Properties predicted by machine learning for real and hypothetical materials

## interface between Ni(111) and C(001) (diamond type)
ML-r²SCAN+rVV10 with HSE06 band edges results
electron barrier: 4.4 eV

## interface between V(110) and scheelite-structured BaWO4(001)
ML-r²SCAN+rVV10 with HSE06 band edges results
electron barrier: 1.4 eV

## interface between NiAl(110) and berlinite-structured GaPO4(01−12)
ML-r²SCAN+rVV10 with HSE06 band edges results
electron barrier: 2.3 eV

## interface between Al(111) and scheelite-structured BaWO4(001)
ML-r²SCAN+rVV10 with HSE06 band edges results
electron barrier: 1.4 eV

## interface between Re(0001) and rock salt-structured KCl(001)
ML-r²SCAN+rVV10 with HSE06 band edges results
electron barrier: 2.8 eV

## interface between TiN(001) and wurtzite-structured GaN(10−10)
ML-r²SCAN+rVV10 with HSE06 band edges results
electron barrier: 0.8 eV

## interface between CuAu(101) and orthorhombic perovskite-structured CaTiO3(001)
ML-r²SCAN+rVV10 with HSE06 band edges results
electron barrier: 0.5 eV

## interface between Cu(001) and La-ended X1 oxyorthosilicate-structured La2SiO5(010)
ML-r²SCAN+rVV10 with HSE06 band edges results
electron barrier: 2.3 eV

## interface between Fe(110) and rhombohedral perovskite-structured LaAlO3(11−20)
ML-r²SCAN+rVV10 with HSE06 band edges results
electron barrier: 1.4 eV

## interface between Pd(001) and zircon-structured YVO4(110)
ML-r²SCAN+rVV10 with HSE06 band edges results
electron barrier: 0.7 eV

## interface between Ag(001) and scheelite-structured SrMoO4(001)
ML-r²SCAN+rVV10 with HSE06 band edges results
electron barrier: 0.8 eV

## CoAl(110) on Zr-ended SrZrO3(101) (orthorhombic perovskite structure)
ML-r²SCAN+rVV10 with HSE06 band edges results
electron barrier: 2.0 eV

## interface between Nb(110) and spinel-structured ZnAl2O4(001)
ML-r²SCAN+rVV10 with HSE06 band edges results
electron barrier: 1.9 eV

## interface between CuAu(101) and SiO2(0001) (quartz type)
ML-r²SCAN+rVV10 with HSE06 band edges results
electron barrier: 2.7 eV

## interface between Ga(010) and Zr-ended orthorhombic perovskite-structured CaZrO3(010)
ML-r²SCAN+rVV10 with HSE06 band edges results
electron barrier: 2.0 eV

## interface between Cu(111) and orthorhombic perovskite-structured CaTiO3(100)
ML-r²SCAN+rVV10 with HSE06 band edges results
electron barrier: 0.2 eV

## interface between AgMg(110) and ilmenite-structured MgTiO3(0001)
ML-r²SCAN+rVV10 with HSE06 band edges results
electron barrier: 0.8 eV

## Ag(111) on SiO2(111) (α-cristobalite structure)
ML-r²SCAN+rVV10 with HSE06 band edges results
electron barrier: 4.8 eV

## interface between Bi(0001) and M′-fergusonite-structured YTaO4(010)
ML-r²SCAN+rVV10 with HSE06 band edges results
electron barrier: 1.3 eV

## interface between Sr(111) and Ga2O3(0001) (corundum type)
ML-r²SCAN+rVV10 with HSE06 band edges results
electron barrier: 0.1 eV

## interface between Sb(0001) and spinel-structured MgGa2O4(001)
ML-r²SCAN+rVV10 with HSE06 band edges results
electron barrier: 1.9 eV

## V(110) on ZnTiO3(10−14) (ilmenite structure)
ML-r²SCAN+rVV10 with HSE06 band edges results
electron barrier: 1.0 eV

## interface between Pb(111) and monoclinic tungsten trioxide-structured WO3(001)
ML-r²SCAN+rVV10 with HSE06 band edges results
electron barrier: 0.3 eV

## interface between Pb(111) and rock salt-structured MgO(110)
ML-r²SCAN+rVV10 with HSE06 band edges results
electron barrier: 3.1 eV

## interface between Ga(010) and orthorhombic perovskite-structured LaGaO3(100)
ML-r²SCAN+rVV10 with HSE06 band edges results
electron barrier: 1.7 eV

## Ru(0001) on BeO(11−20) (wurtzite structure)
ML-r²SCAN+rVV10 with HSE06 band edges results
electron barrier: 5.3 eV

## interface between Ag(001) and rock salt-structured ScN(001)
ML-r²SCAN+rVV10 with HSE06 band edges results
electron barrier: -0.1 eV

## Tl(0001) on Ga2O3(11−20) (corundum structure)
ML-r²SCAN+rVV10 with HSE06 band edges results
electron barrier: 0.3 eV

## interface between Al3Sc(111) and ZrO2(101) (tetragonal zirconia type)
ML-r²SCAN+rVV10 with HSE06 band edges results
electron barrier: 1.3 eV

## Re(0001) on HfO2(100) (polar orthorhombic hafnia structure)
ML-r²SCAN+rVV10 with HSE06 band edges results
electron barrier: 2.1 eV

## interface between Cr(110) and rock salt-structured NaF(110)
ML-r²SCAN+rVV10 with HSE06 band edges results
electron barrier: 2.3 eV

## interface between Ce(111) and HfO2(111) (baddeleyite type)
ML-r²SCAN+rVV10 with HSE06 band edges results
electron barrier: 1.1 eV